Estimates, from a fitted model

For each compound: ML-estimated fundamental gap [eV]; ML-estimated formation enthalpy [eV/atom]; ML-estimated atomic volume [Å³/atom]
K3Y0.97Ce0.03P2O8, 7.6 -3.0 14.8
AgAl0.16Fe0.84O2 [Pna21], 1.9 -1.3 12.8
Na1.94Nb0.06O2 [No. 189], 3.0 -1.4 12.8
Ga0.9Mn0.1N, 3.0 -0.69 11.6
sodium tetrathiotantalate, 3.1 -1.3 23
BaLa2Se4, 2.2 -2.3 29
K2NaSnSe4, 2.3 -1.0 30
Cs2AgDyCl6 [Fm-3m], 5.1 -2.2 31
Br0.57Cl2.43CsPb, 2.8 -1.6 35
Sn0.95Ta0.05O2, 4.0 -2.0 11.9
CeMg3P3, 0.9 -1.1 22
Cd0.01Be0.99Te, 2.9 -0.48 22
ClTbTe, 1.8 -2.0 29
Al2C8Ca3Sc6, 1.0 -0.60 15.0
CsNaS3 [I4/mmm], 2.3 -1.0 29
Ca5Cd2O2Sb4, 0.79 -1.4 24